Estimates, from a fitted model

Columns: ML-estimated refraction index; ML-estimated band-gap energy [eV]; ML-estimated bulk modulus [GPa]; ML-estimated Young's modulus [GPa]; ML-estimated point of fusion [kelvins]
LaCo0.7V0.3O3 | 2.3, 1.35, 143, 161, 1841
CaAl2F8 | 1.3, 11.73, 79, 109, 1196
NiTe2PbO6 | 2.2, 3.16, 50, 69, 1147
ZnO8Cl2 | 1.6, 7.46, 28.6, 41.5, 480
R-3 CoI3 | 2.8, 1.66, 15.4, 23.7, 576
Ba0.8TiPd0.2S3 | 2.9, 0.65, 46.2, 58, 1375
V3Nb3Te2F38 | 1.5, 3.82, 13.4, 23.0, 403
P212121 RbSi2BO6 | 1.6, 7.44, 63, 113, 1420
Zn4GeAs4 | 3.7, 0.97, 67, 96, 1156
Na2Mg2S3O12 | 1.5, 7.86, 57, 86, 1083
CdH4Br3N | 1.8, 4.11, 15.4, 19.6, 541
I41/amd Ti0.95Y0.05O2 | 2.5, 3.27, 185, 181, 1989
NiLiP3O8 | 1.6, 4.97, 60, 94, 1214
C2/c PrLiGe2O6 | 1.8, 5.02, 101, 121, 1555
Ca6Re2As6O | 3.4, 0.71, 58, 83, 1664
CdGe0.85Sn0.15P2 | 3.3, 1.65, 76, 92, 1059
I41/amd Nb0.3Ta0.7BO4 | 2.2, 4.56, 285, 395, 1842
BeAlSeO5H | 1.7, 5.68, 62, 114, 1095
Ag3SO4F | 1.8, 3.27, 61, 20.4, 839
AlFe0.97Ga0.03O3 | 2.2, 2.40, 211, 268, 1788
Cr5Y3O12 | 2.2, 2.94, 193, 245, 2541
C2/m Tm3SNSe2 | 2.6, 2.15, 71, 99, 1953
Li6Mg2C4WO16 | 1.7, 4.55, 65, 98, 1007
InAuF6 | 1.6, 3.35, 22.7, 38.6, 747
W3Zn2Rb2O12 | 1.8, 4.10, 40.8, 59, 1181
P-1 Nb2Cu2.85Cd0.15O8 | 2.2, 2.44, 81, 107, 1504
SrH2O2 | 1.6, 6.17, 31.8, 48.4, 1016
SiCBr3F3 | 1.5, 6.24, 6.7, 9.5, 259
Ga0.958In0.0158Al0.0236Se1.0026 | 2.9, 2.09, 33.4, 47.4, 1197
P-6 Ca5Si9NiPb9O33 | 1.9, 3.62, 78, 95, 1476
Al3LiRb2F12 | 1.4, 11.04, 55, 85, 1016
FeZrNaH2O5 | 1.9, 2.39, 95, 114, 1210